Compound & Symmetry & Functional & Rms Fermi velocity [×10⁵ m/s] \\
\hline
Fe5CuSb6 & Cmmm & ML-r2SCAN meta-GGA & 3.17 \\
BaMnZnP & P4/nmm & ML-r2SCAN+rVV10 & 3.65 \\
La$_2$IrIn$_2$ & C2/m & ML-r2SCAN meta-GGA & 3.47 \\
ZrPtIr & P4/nmm & ML-r2SCAN meta-GGA & 5.69 \\
AgMn2 & I4/mcm & ML-r2SCAN meta-GGA & 5.10 \\
Ca3Fe2PbO9 & P-3m1 & ML-r2SCAN+U & 3.61 \\
Ca4Al13 & C2/m & ML-r2SCAN meta-GGA & 6.06 \\
ScSn$_5$Rh$_6$ & Cmmm & ML-r2SCAN meta-GGA & 4.79 \\
NbTb$_2$In & P4/mmm & ML-r2SCAN meta-GGA & 4.08 \\
La$_2$Au$_4$InAl$_3$ & P$\bar{4}$m2 & ML-r2SCAN meta-GGA & 5.99 \\
Ag$_3$Zn$_2$As$_3$ & P$\bar{1}$ & ML-r2SCAN meta-GGA & 5.49 \\
Ti$_6$Co$_7$ & I422 & ML-r2SCAN meta-GGA & 1.55 \\
Ba2ZrMnNi2S6 & Cmcm & ML-r2SCAN+rVV10 & 1.87 \\
La$_4$TaSi$_2$Ru$_5$Rh$_2$ & P$\bar{1}$ & ML-r2SCAN meta-GGA & 3.07 \\
Ce$_3$SnBi$_5$ & P6$_3$/mcm & ML-r2SCAN+rVV10 & 3.80 \\
Y2CuGe3 & P6/mmm & ML-r2SCAN meta-GGA & 5.58 \\
La$_2$GaSi & P2$_1$/m & ML-r2SCAN meta-GGA & 3.48 \\
TiOsPdIn & R3m & ML-r2SCAN meta-GGA & 3.80 \\
Co$_2$Cu$_9$In & P4/mmm & ML-r2SCAN meta-GGA & 5.51 \\
SrAu$_4$Si$_4$ & P4$_2$/nmc & ML-r2SCAN meta-GGA & 6.74 \\
Ta$_{10}$TeO$_3$ & P4mm & ML-r2SCAN+rVV10 & 3.62 \\
TiNb$_2$O$_4$ & P2$_1$/m & ML-r2SCAN+U & 3.01 \\
Sr$_5$NiIn$_2$ & Pbam & ML-r2SCAN meta-GGA & 2.83 \\
SrTh$_3$ & R$\bar{3}$m & ML-r2SCAN meta-GGA & 3.35 \\